Estimated by a model fitted to DFT

{"formula": "rhombohedral KPrO₂(101̄4) grown on rhombohedral MgCN₂(011̄2)", "xc": "ML-predicted r2SCAN+rVV10", "W_sep [J/m²]": 0.67}
{"formula": "bcc Na(110) grown on triclinic Ca₂V₂O₇(101)", "xc": "ML-predicted r2SCAN+rVV10", "remark": "this method failed a lab check: work of separation", "W_sep [J/m²]": 1.09}
{"formula": "Fm-3m PbS(100) on I-4 ZnAl2Te4(100)", "xc": "ML-predicted r2SCAN+rVV10", "W_sep [J/m²]": 0.2}
{"formula": "SiO₂(101) [P4₁2₁2] grown on cubic Rb₂O(111)", "xc": "ML-predicted r2SCAN+rVV10", "W_sep [J/m²]": 1.19}
{"formula": "I4/mmm In(001) on P4/mmm TiAl(001)", "xc": "ML-predicted r2SCAN+rVV10", "W_sep [J/m²]": 2.97}
{"formula": "Pmmn Cu3Sn(001) on P63/mmc Ti3SiC2(0001)", "xc": "ML-predicted r2SCAN+rVV10", "W_sep [J/m²]": 3.52}
{"formula": "hexagonal BaAg₅(0001) grown on MAX-phase Ti₂AlN(0001)", "xc": "ML-predicted r2SCAN+rVV10", "W_sep [J/m²]": 3.17}
{"formula": "P63/mmc Hf(0001) on P63/mcm Hf5Al3N(10-10)", "xc": "ML-predicted r2SCAN+rVV10", "W_sep [J/m²]": 3.57}